Estimates from a network trained on simulations for real and hypothetical materials (not simulated directly)

crystal & space group & functional & estimated VBM–CBM gap [eV] \\
\hline
Sr$_4$As$_2$Pt$_2$Rh$_5$ & C2/m, monoclinic & ML-r2SCAN & 0.00 \\